Machine-learning estimates for real and hypothetical materials (not simulated directly):

* CsBiCl14 (#1): ML-r2SCAN+rVV10 predicted band gap 2.63 eV
* orthorhombic PbO(100)/trigonal MgI2(0001): ML-r2SCAN+rVV10 (remark: this method failed a lab check) work of separation 0.22 J/m²
* BaHg2W4S10 (P21212): ML-DFT-r2SCAN (remark: without LO-TO splitting) top optical phonon 454 cm⁻¹
* amorphous Li37Hf35In28 oxide: ML-r2SCAN+rVV10 (remark: a learned potential made the glass) formation energy -2.76 eV/atom
* (114)-oriented Rb3F2Br surface (#71): ML-r2SCAN+rVV10 surface energy 0.28 J/m²
* a-Si22Sb66Te12: an ML model of a learned potential density 5.40 g/cm³
* face-centered cubic Pd(100)/trigonal BaMg2P2(0001): ML-r2SCAN+rVV10 (remark: this method failed a lab check) work of separation 2.51 J/m²
* (001)-oriented PdGeSe3 surface (#12), from the bulk band edges: ML-r2SCAN+rVV10 ionization potential 5.76 eV